At the ML-r2SCAN+rVV10 level, As₂TeO₈ in C2/m (temperature: 300) shows a Tr(κ_L)/3 of the isotopically pure material at 300 K (BTE, r2SCAN functional) of 15.6 W/m-K.

According to ML-r²SCAN, amorphous aluminum silicon oxynitride (Si/(Al+Si) = 0.5, N/(N+O) = 0.12) (remark: a learned potential made the glass) has an estimated band gap (tail states included) of 3.80 eV.

At the ML-r²SCAN level, In₄ZnP₄Te in R3m shows a high-frequency relative permittivity of 9.9.

According to ML-r²SCAN, SrAsH in R3m has an estimated E_gap of 1.12 eV.

At the ML-r²SCAN level, AlPtZr in R3m shows a plasma frequency ω_p of 3.09 eV.

According to ML-r²SCAN, TcIn₂ZnIO₇ in C2/m has an effective mass of electrons of 2.31 mₑ.

According to ML-r2SCAN+rVV10, Fm3̄m RbCl(100) grown on P6₃/mmc MnTe(0001) (remark: this method failed a lab check) has a work of separation (WoS) of 0.14 J m-2.

According to ML-DD-r2SCANH, AlLiC in Pnma has an estimated E_gap of 2.28 eV.

According to ML-r2SCAN with hybrid band edges, the interface between amorphous Zr₀.₈Ti₀.₂O₁.₄₅N₀.₃₆ and SiGe (remark: a learned potential made the glass; this method failed a lab check) has a conduction band offset of Zr₀.₈Ti₀.₂O₁.₄₅N₀.₃₆ with respect to SiGe of 0.84 eV.

At the ML-r²SCAN level, PtGe on In2AsP(110) shows an interfacial energy γ of 0.58 J m-2.

According to ML-r2SCAN with HSE06 band edges, RhIn on diamond(001) (remark: this method failed a lab check) has a barrier height Φ_Bn of 4.50 eV.

According to ML-r2SCAN+rVV10, Fm3̄m NbN(100) grown on Pnma Ca₂GeO₄(101) (remark: this method failed a lab check) has a work of separation (WoS) of 1.04 J m-2.

According to ML-GGA-PBEsol, GaFe₁₉N₅ in P4/m has an intrinsic resistivity at 300 K of 71 μΩ cm.

According to ML-r2SCAN+rVV10, the monoclinic tungsten trioxide-structured WO₃(1̄01)/Rh(111) interface (remark: this method failed a lab check) has an interfacial cleavage energy of 0.73 J m-2.

At the ML-r²SCAN level, Nb₂Ti₄Ge₃ in Pnma shows a plasma frequency ω_p of 2.08 eV.

At the ML-GGA-PBEsol level, the (100) surface of UAu4 in I4/m shows a surface energy σ of 1.32 J m-2.

At the ML-r2SCAN with HSE06 band edges level, Sb on N's site in Mg3BN3 in P63/mmc (remark: further charges may be stable) shows an ε(1−/0) − E_v of 2.45 eV.

According to ML-r²SCAN, CoGa₂Na₃H₁₂ in I4₁/a has a m_h of 11.2 mₑ.

At the ML-r2SCAN+rVV10 level, Rh(111) on LaAlO3(10−14) (rhombohedral perovskite structure) (remark: this method failed a lab check) shows an interfacial cleavage energy of 1.49 J m-2.

According to ML-r²SCAN, a (110)-oriented TaNa₃O₄ surface in Pmn2₁ has a VBM depth below vacuum of 5.18 eV.

At the ML-r2SCAN on a learned potential's paths level, v_O migration in La₂O₃ in P3̄m1 (ion charge: -2, path: the easiest) shows an E_m of 0.48 eV.

According to ML-HSE, Cr on Ba's site in Ba2YAg5Se6 in C2/m (remark: further charges may be stable) has an ε(0/1+) − E_v of 0.05 eV.

According to ML-r²SCAN, CuNa₃P₂BrO₁₀ in C2/c has a rigidity modulus of 23.6 GPa.

According to ML-r2SCAN+rVV10, Fm-3m SnTe(100) on P63/mmc Ti3AlC2(0001) (remark: this method failed a lab check) has a work of separation (WoS) of 2.88 J m-2.

At the ML-r²SCAN level, Ca₂BaSi₂O₇ in P2₁/m shows an average linear thermal expansivity at T = 300 K of 12.5 ×10⁻⁶ K⁻¹.

According to ML-r²SCAN, Ga₂Zn₄Y₂La in C2/m has a ΔH_f of -0.53 eV atom⁻¹.

At the ML-r2SCAN+rVV10 level, 1L-MoS₂/Bi(0001) shows an unrelaxed work of adhesion of 0.30 J m-2.

At the ML-HSE level, Ba₃PoNb₂O₉ in P3̄m1 shows an estimated E_gap of 0.21 eV.

According to ML-r2SCAN+rVV10, amorphous Hf41La38Sr21 oxide (remark: a learned potential made the glass) has a Young's modulus of 90 GPa.

At the ML-r2SCAN+rVV10 level, amorphous Si₀.₄₂Ti₀.₃₂Ta₀.₂₆O₂.₁₃ (remark: a learned potential made the glass) shows a density (d) of 4.16 g/cc.

According to ML-r²SCAN, amorphous Fe-Al-Ta (30 at.% Al and 10 at.% Ta, balance Fe) (remark: a learned potential made the glass) has a formation energy E_f of -0.02 eV atom⁻¹.

According to ML-r²SCAN, a neutral missing Li atom in Li₂SiP₂ in C2 (lithium chemical potential at its upper limit) has an E_form of 2.31 eV.